Machine-learning estimates, not calculations

orthorhombic Na2PtO2(011) with an orthorhombic CrB(111) overlayer; ML-r2SCAN+rVV10 (remark: this method failed a lab check: work of separation); interfacial work of separation: 0.81 J m-2
Cmcm FeAl6(111) on P63/mmc La(0001); ML-r2SCAN+rVV10; interfacial work of separation: 2.44 J m-2
MgCu2-type HfMo2(110) with an A15 Nb3Te(110) overlayer; ML-r2SCAN+rVV10; interfacial work of separation: 6.37 J m-2
orthorhombic CaCl2(010) with a pyrochlore Bi2Ir2O7(110) overlayer; ML-r2SCAN+rVV10 (remark: this method failed a lab check: work of separation); interfacial work of separation: 0.76 J m-2
I4/m Ta4N5(100) on R-3m Bi2Se3(0001); ML-r2SCAN+rVV10 (remark: this method failed a lab check: work of separation); interfacial work of separation: 1.57 J m-2
Pm-3n Nb3Au(110) on Pm-3m YAg(110); ML-r2SCAN+rVV10; interfacial work of separation: 3.2 J m-2
tetragonal MnIr(101) with a 3C-Ag(111) overlayer; ML-r2SCAN+rVV10; interfacial work of separation: 2.71 J m-2
orthorhombic PtO2(110) with an orthorhombic PtGe2(101) overlayer; ML-r2SCAN+rVV10 (remark: this method failed a lab check: work of separation); interfacial work of separation: 2.32 J m-2
trigonal HfS2(0001) with a tetragonal WB(001) overlayer; ML-r2SCAN+rVV10 (remark: this method failed a lab check: work of separation); interfacial work of separation: 0.64 J m-2
cubic AgBr(100) with a tetragonal SrTiN2(001) overlayer; ML-r2SCAN+rVV10; interfacial work of separation: 1.29 J m-2
hexagonal NbAu2(11-20) with a monoclinic NbTe2(20-1) overlayer; ML-r2SCAN+rVV10; interfacial work of separation: 1.47 J m-2
Cmme Pb2OClF(111) on I4/mmm Pr2O2Te(101); ML-r2SCAN+rVV10; interfacial work of separation: 1.12 J m-2
Ir(001) on N-ended Ta2N(−12−11) (ε-Fe2N structure); ML-r2SCAN+rVV10 (remark: this method has passed no lab check, and failed one on pairs that react); interfacial work of separation: 5.09 J m-2
C2/m NiPS3(001) on Fd-3m ZnFe2O4(111); ML-r2SCAN+rVV10; interfacial work of separation: 0.65 J m-2
Fm-3m SnTe(111) on Fd-3m C(111); ML-r2SCAN+rVV10; interfacial work of separation: 2 J m-2
polar orthorhombic ZrO2(100) with a trigonal Pd3P2S8(0001) overlayer; ML-r2SCAN+rVV10; interfacial work of separation: 0.2 J m-2
tetragonal BaO2(110) with a tetragonal TlInSe2(100) overlayer; ML-r2SCAN+rVV10; interfacial work of separation: 0.27 J m-2
rhombohedral Ni3S2(01-12) with a rhombohedral Pd20Te7(01-12) overlayer; ML-r2SCAN+rVV10; interfacial work of separation: 2.12 J m-2
P-6m2 TaN(10-10) on P42/mnm SnO2(100); ML-r2SCAN+rVV10 (remark: this method failed a lab check: work of separation); interfacial work of separation: 0.88 J m-2
Cmcm FeAl6(001) on R-3m GeSb2Te4(0001); ML-r2SCAN+rVV10 (remark: this method failed a lab check: work of separation); interfacial work of separation: 1 J m-2
monoclinic BiVO4(11-1) with an orthorhombic ZrPtGe(101) overlayer; ML-r2SCAN+rVV10 (remark: this method failed a lab check: work of separation); interfacial work of separation: 1.62 J m-2
I-4m2 KGa3(112) on Fm-3m KCl(100); ML-r2SCAN+rVV10; interfacial work of separation: 0.31 J m-2
body-centered cubic Li(110) with a tetragonal TaRu(111) overlayer; ML-r2SCAN+rVV10; interfacial work of separation: 2.83 J m-2
Pnma NiGe(011) on Pnma Ca2SiO4(110); ML-r2SCAN+rVV10 (remark: this method failed a lab check: work of separation); interfacial work of separation: 0.76 J m-2
rhombohedral GaBO3(10-11) with an orthorhombic Bi2GeO5(110) overlayer; ML-r2SCAN+rVV10; interfacial work of separation: 0.79 J m-2
cubic V3Si(100) with a face-centered cubic Pt(110) overlayer; ML-r2SCAN+rVV10; interfacial work of separation: 5.96 J m-2
tetragonal ZnF2(110) with an orthorhombic KAs(001) overlayer; ML-r2SCAN+rVV10; interfacial work of separation: 0.75 J m-2
P-Ti3AlC(111) with a hexagonal TaS2(0001) overlayer; ML-r2SCAN+rVV10; interfacial work of separation: 2.73 J m-2
Pm-3n V3Sb(100) on P-421c Pd4S(001); ML-r2SCAN+rVV10; interfacial work of separation: 4.26 J m-2
orthorhombic Hf3AlN(001) with a hexagonal Ho(0001) overlayer; ML-r2SCAN+rVV10; interfacial work of separation: 2.85 J m-2
full-Heusler Co2MnGe(110) with a cubic YSb(100) overlayer; ML-r2SCAN+rVV10; interfacial work of separation: 2.03 J m-2
B3 AlSb(111)A with a cubic Ni3Ge(111) overlayer; ML-r2SCAN+rVV10 (remark: this method failed a lab check: work of separation); interfacial work of separation: 1.93 J m-2